A fitted model's guesses for real and hypothetical materials:

We ran ML-DFT-r2SCAN on Gd2GeO5 (Pnma, #62) and found that its vibrational contribution to the free energy at 50 K is 63.1 meV per atom.